# Predictions of a model fitted to DFT for possibly hypothetical materials

crystal & symmetry & system & functional & remark & formation energy with Fermi level in mid gap [eV] \\
\hline
barium manganese oxide Ba₄Mn₃O₁₀ & Fmm2 & substitutional Nb impurity at the Mn site, in the growth that favours it most & ML-r2SCAN with HSE06 band edges & further charges may be stable & 0.28 \\
Bi₂S₆O₂₁ & P-1 & H in an interstitial position, in the growth that favours it most & ML-r2SCAN+rVV10 with HSE06 band edges & further charges may be stable & 0.79 \\
ordered GaSb₀.₂₅As₀.₇₅ & P-43m & H in an interstitial position, in the growth that favours it most & ML-r2SCAN+rVV10 with HSE06 band edges & further charges may be stable & 1.94 \\
copper zirconium oxide Cu₂ZrO₃ & Pnna & Cu self-interstitial, in the growth that favours it most & ML-r2SCAN with HSE06 band edges & further charges may be stable & 1.32 \\